{"compound": "As1 Bi1 Ga2 Zn2", "space_group": "Pnma, orthorhombic", "method": "ML-r2SCAN", "vibrational free energy at 298 K [meV per atom]": -50}
{"compound": "Ba3 S5 Zr1", "space_group": "Pnma, orthorhombic", "method": "ML-r²SCAN+rVV10", "vibrational free energy at 298 K [meV per atom]": -28}
{"compound": "KLaW2S8", "space_group": "C2/m", "method": "ML-r2SCAN", "vibrational free energy at 298 K [meV per atom]": -18}
{"compound": "Al1 Ba2 Ge4 N8 P1", "space_group": "P1̄, triclinic", "method": "ML-r2SCAN", "vibrational free energy at 298 K [meV per atom]": 48}